Machine-learning estimates, not calculations

According to ML-predicted HSE06, Te migration by the vacancy mechanism in HfO2 (Pca21) (polar orthorhombic, on O's site, paired with a vacancy of O, charge 0) has a migration barrier of 3.15 eV.

According to ML-estimated HSE06, the Li_i-N_i pair in zinc-blende GaAs (F-43m) has a pair binding energy at total charge 0 of 0.89 eV.

At the ML-estimated HSE06 level, a complex of Ti on the La site and the O vacancy in hexagonal La2O3 (P-3m1) shows a binding energy (positive if they attract) (Ti_La(0) + v_O(0) → Ti_La–v_O(0)) of 0.22 eV.

According to ML-predicted HSE06, a vacancy left by a missing Si atom as a nearest neighbour of substitutional P on the C site in 4H-SiC (P63mc) has a neutral-state association energy of 4.29 eV.

According to ML-HSE06, the As-on-O substitution and the C interstitial side by side in bixbyite Y2O3 has a binding energy at E_F = the conduction band's bottom of -0.13 eV.

According to surrogate HSE06, a single N interstitial and S on the O sublattice on neighbouring sites in rock-salt MgO has a binding energy (positive if they attract) (Fermi level at mid-gap) of 0.01 eV.

According to estimated HSE06, a complex of Cl replacing an O atom and P on the O site in alpha-Al2O3 has a binding energy (positive if they attract) (Cl_O(+1) + P_O(+5) → Cl_O–P_O(+6)) of -1.16 eV.

At the ML-estimated HSE06 level, F at a site normally held by As and Zn on the B sublattice side by side in cubic BAs (F-43m) (remark: shallow levels aren't counted) shows an energy of the +1/0 transition above the valence band top of 0.83 eV.

According to estimated HSE06, the 1NN complex of a vacancy on the O sublattice with substitutional Y on the Ga site in β-Ga2O3 has a fixed-charge binding energy (q = 0) of -0.02 eV.

At the ML-predicted HSE06 level, interstitial O beside substitutional Ba on the Si sublattice in alpha-quartz SiO2 (P3221) shows a pair binding energy at total charge 0 of 2.65 eV.

According to ML-estimated DFT-HSE06, a defect pair of vanadium at an interstitial site and a N substitutional in diamond cubic silicon (Fd$\bar{3}$m, No. 227) has a pairing energy (neutral pair from neutral constituents, positive if bound) of 2.32 eV.

At the ML-predicted HSE06 level, Na at a Be site beside a Mg atom occupying a Be site in wurtzite BeO shows a fixed-charge binding energy for Mg_Be(0) + Na_Be(-1) → Mg_Be–Na_Be(-1) of 0.01 eV.

At the ML-predicted HSE06 level, the Mn_Al-Zr_Al complex in wurtzite AlN (P63mc) shows a stabilization energy of the pair in Mn_Al(0) + Zr_Al(+1) → Mn_Al–Zr_Al(+1) of 0.22 eV.

According to surrogate HSE06, a complex of Ta replacing a B atom and a Co_i interstitial in hexagonal BN has a complex binding energy with E_F at the conduction band's bottom of 2.59 eV.

According to ML-estimated HSE06, the F monovacancy and a single In atom replacing Ca side by side in fluorite CaF2 has an energy released by the reaction In_Ca(+1) + v_F(+1) → In_Ca–v_F(+2) of -0.4 eV.

According to estimated HSE06, interstitial oxygen beside arsenic at an oxygen site in HfZrO4 (Pc) (an ordered alloy) has a binding energy (positive if they attract) (Fermi level at the host's own trapped hole's level) of 0.39 eV.